Estimated by a model fitted to DFT

## Rh2P(110) [Fm-3m] with a ScPt(111) [Pm-3m] overlayer
ML-predicted r2SCAN+rVV10 results
work of separation: 3.12 J/m²

## Y(0001) on a β-silicon nitride-structured Si3N4(10−10) substrate
ML-predicted r2SCAN+rVV10 results
remark: this method failed its lab check
work of separation: 3.01 J/m²

## Pnma SrSnO3(010) on I4/m Ba2CaWO6(001)
ML-predicted r2SCAN+rVV10 results
work of separation: 3.08 J/m²

## Nb3Pt(111) [Pm-3n] with an Au(111) [Fm-3m] overlayer
ML-predicted r2SCAN+rVV10 results
work of separation: 3.61 J/m²

## V3Sb(111) [Pm-3n] with a Bi(0001) [R-3m] overlayer
ML-predicted r2SCAN+rVV10 results
work of separation: 1.99 J/m²

## Bi(0001) on Si-ended Mo5Si3(110) (W5Si3 structure)
ML-predicted r2SCAN+rVV10 results
remark: this method has passed no lab check, and failed one on pairs that react
work of separation: 0.8 J/m²

## YZn(110) [Pm-3m] with a NbN(100) [Fm-3m] overlayer
ML-predicted r2SCAN+rVV10 results
work of separation: 2.25 J/m²

## Ba(110) on a corundum-structured In2O3(01−12) substrate
ML-predicted r2SCAN+rVV10 results
remark: this method failed a lab check: a work of adhesion's change between two substrates
work of separation: 2.56 J/m²